Estimates, from a fitted model

Each compound, then its ML-estimated volume modulus [GPa]
Ce0.4La0.6O1.885: 153
LaB12 (lanthanum dodecaboride): 214
Al5S7: 100
EuMoO4 (europium(II) molybdate): 89
Cs0.02Na1.98S: 30.6
Sc5Sb4: 77
I2O7: 28.2
ZnSiS3: 39.3
Mo(IO)2: 22.3
Ba2Ni0.98Co0.02TeO6: 103
RbCl3: 10.1
SrMg(CO3)2: 83
CuAsC2O8: 29.2
HfZrInC: 140
LaTeI: 31.5
Cd0.8Hg0.2I2: 16.2
Sr6AlIn7O18: 125
K3FeMo5O18: 42.1
ErGa7.6Al0.4Pd3: 109
Al7Ni3: 127
Pb0.95In0.05: 40.8
Sr2MgSb2: 34.7
Cr4O5: 174
Ag2CSeBrNO4: 25.0
MnFe4Si2Se10: 48.0
LaRh2Ge2: 115
TlP: 55
FeSi(OH)6: 68
MnCd2I4O14: 38.1
Re2GaC: 255
CsCe3: 9.0
Be3Al2Ge6O18: 154